Surrogate-model predictions

## Ti(0001) deposited on AlB2-type YSi2(11-20)
estimated r2SCAN+rVV10 results
work of separation: 3.17 J/m²

## Ag3Sn(001) deposited on ScGe(010)
estimated r2SCAN+rVV10 results
work of separation: 1.55 J/m²

## Pm-3n Mo3Ge(110) on P4mm BaTiO3(110)
estimated r2SCAN+rVV10 results
remark: this method failed a lab check: work of separation
work of separation: 2.14 J/m²

## TaN(10-10) [P-6m2] deposited on cubic CuI(111)A
estimated r2SCAN+rVV10 results
remark: this method failed a lab check: work of separation
work of separation: 0.5 J/m²

## Zn(0001)/rutile-type SnO2(110) interface
estimated r2SCAN+rVV10 results
remark: this method failed a lab check: a work of adhesion's change between two substrates
work of separation: 1.25 J/m²

## Cu3Au(100) deposited on Y2C(10-14)
estimated r2SCAN+rVV10 results
work of separation: 2.64 J/m²

## CaMg2Bi2(0001) deposited on hexagonal CdS(0001)B
estimated r2SCAN+rVV10 results
work of separation: 1.07 J/m²

## Pcca BiGaO3(010) on Cmc21 Ca3Ti2O7(110)
estimated r2SCAN+rVV10 results
work of separation: 0.66 J/m²